Machine-learning estimates for materials that may not exist.

With ML-r²SCAN, averaged at 300 K, over all directions, we obtain for orthorhombic Sc$_3$BSe$_6$ (Cmc2$_1$) an average hole effective mass of 0.66 m₀.
With ML-HSE, we obtain for tetragonal Y$_5$Co$_2$Te (I4/mcm) an estimated energy gap of 0.00 eV.
With ML-HSE, we obtain for a (11$\bar{2}$0) slab of trigonal MgMnS$_2$ (P3m1) (from the bulk band edges) an ionization potential (IP) of 6.69 eV.
With ML-r²SCAN+rVV10, we obtain for a film of Sb (0001) on RuB$_2$ (110) (remark: this method failed a lab check) an ideal work of separation of 1.17 J/m².
With ML-HSE, we obtain for a (111) slab of antifluorite potassium sulfide (from the bulk band edges) an ionization potential (IP) of 3.76 eV.
With ML-r²SCAN with HSE06's shift, we obtain for glassy Zn$_{0.44}$Si$_{0.31}$Ti$_{0.25}$O$_{1.56}$ (remark: a learned potential made the glass; this method failed a lab check) an estimated E$_g$ (Tauc) of 4.39 eV.
With ML-HSE06 with spin–orbit coupling, we obtain for Ge/Si0.78125Ge0.21875 on Zn0.3125Mg0.6875S(001) (remark: this method failed a lab check) a conduction band offset of the second layer with respect to the first layer of -0.39 eV.
With ML-r²SCAN+rVV10 on a learned potential's paths, we obtain for migration of the lead vacancy in cubic lead sulfide (PbS) (Fm$\bar{3}$m) (ion charge: 2, path: the easiest) a migration energy barrier of 1.70 eV.
Calculations on the PbZrO$_3$ (001)/YSi (001) interface with ML-r²SCAN+rVV10 (remark: this method failed a lab check) yield an ideal work of separation of 1.78 J/m².
Calculations on the Ti$_{\mathrm{Hg}}$ defect in tetragonal Cu$_2$HgTiSe$_4$ (I$\bar{4}$2m) with ML-r²SCAN+rVV10 with HSE06 band edges (remark: further charges may be stable) yield an ε(1−/0) − E$_v$ of 1.26 eV.
Calculations on orthorhombic Ta$_9$Ru$_5$ (Cmmm) with ML-r²SCAN yield a formation energy of -0.34 eV atom⁻¹.
With ML-r²SCAN, we obtain for the LaRu$_2$–GaAs (100) interface an areal energy density of the interface of -1.54 J/m².